# Approximate values from a learned model for materials that may not exist (not calculations)

[ML-r2SCAN] Ta5CrGe2 in I4/mcm: elastic stiffness C66 = 109.0 GPa
[ML-r²SCAN+rVV10] Fe(110)–polar orthorhombic hafnia-structured ZrO2(100) interface (remark: this method failed a lab check): θ_c = 109 degrees